{"formula": "As3Ba3In", "sg": "Cmce", "xc": "ML-r²SCAN+rVV10", "m_e* [m0]": 0.57}
{"formula": "Al2GeSe", "sg": "I-42d", "xc": "ML-r²SCANh", "ion-clamped dielectric constant": 8.8}
{"formula": "BaHfxTi1−xO3 (x = 0.75)/Sr0.5Pb0.5Zr0.75Ti0.25O3, strained to LaScO3 (001)", "xc": "an ML model of a dielectric-dependent hybrid + spin-orbit coupling", "remark": "this method failed a lab check", "CBM of Sr0.5Pb0.5Zr0.75Ti0.25O3 relative to BaHf0.75Ti0.25O3 [eV]": 0.02}
{"formula": "In", "sg": "I4/mmm", "case": "dilute La solute", "xc": "ML-r2SCAN", "solution energy referenced to the solute's elemental chemical potential [eV]": -1.88}
{"formula": "Al3GeV2", "sg": "P4mm", "xc": "ML-HSE06", "estimated band gap [eV]": 0.00}
{"formula": "GaNb4Sr", "sg": "P4/mcc", "xc": "ML-r2SCAN", "K_0 [GPa]": 99}
{"formula": "AgMg(110) coating on ZnO(10−10)", "xc": "ML-r²SCAN+rVV10", "remark": "this method failed a lab check", "W_sep [J/m2]": 1.60}
{"formula": "Al2O3 with a Mo3Lu metal gate", "xc": "ML-r2SCAN", "remark": "a learned potential made the glass", "work of adhesion W_ad for rigid separation [J/m2]": 2.92}